Estimates for ideal, clean interfaces

Compound & Functional & Remark & W_sep [J/m^2] \\
\hline
Pnnm NiSb₂(010)/Fm3̄m ThO₂(111) & surrogate r²SCAN+rVV10 & this method failed a lab check: work of separation & 0.5 \\
TiAl(101)–TaN-terminated ε-TaN-type TaN(0001) interface & surrogate r²SCAN+rVV10 & this method has passed no lab check, and failed one on pairs that react & 3.4 \\
I4/mmm In(110) on Fd-3m Ge(111) & surrogate r²SCAN+rVV10 & this method failed a lab check: work of separation & 1.5 \\
I4̄2d ZnSnAs₂(110)/Fm3̄m BaTe(100) & surrogate r²SCAN+rVV10 & - & 0.4 \\
Pm3̄n V₃Sn(110)/Fd3̄m Si(110) & surrogate r²SCAN+rVV10 & this method failed a lab check: work of separation & 4.9 \\
Fm3̄m YSe(100)/Fm3̄m ScAs(100) & surrogate r²SCAN+rVV10 & - & 1.4 \\
Pm3̄m PrHg(111)/I4/mcm Zr₂Si(001) & surrogate r²SCAN+rVV10 & - & 2.5 \\
P6̄m2 MoP(0001)/Pmc2₁ ScAlN₂(010) [wurtzite (10-10)] & surrogate r²SCAN+rVV10 & this method failed a lab check: work of separation & 2.5 \\
P4/mmm TiAl(101)/P4₂/mbc SeO₂(100) & surrogate r²SCAN+rVV10 & this method failed a lab check: work of separation & 2.9 \\
Pm3̄m SrMg(111)/Fd3̄m LiGa(100) & surrogate r²SCAN+rVV10 & - & 1.4 \\
Pm3̄m Ni₃Ge(110)/P6/mmm FeSn(202̄1) & surrogate r²SCAN+rVV10 & - & 3.2 \\
P6₃/mmc Ti(0001)/P2₁3 CoSi(110) & surrogate r²SCAN+rVV10 & - & 4.3 \\
P6₃/mmc Ru(0001)/P6₂22 NbSi₂(101̄1) & surrogate r²SCAN+rVV10 & - & 4.6 \\
P63/mmc Zn(0001) on Pm-3m NbRh3(111) & surrogate r²SCAN+rVV10 & - & 3.2 \\
I4/mcm Hf₂Si(101)/Pmn2₁ Cu₂CdSiSe₄(010) & surrogate r²SCAN+rVV10 & this method failed a lab check: work of separation & 1.8 \\
Fd3̄m LaNi₂(111)/C2/c Ta₆S(001) & surrogate r²SCAN+rVV10 & - & 3.6 \\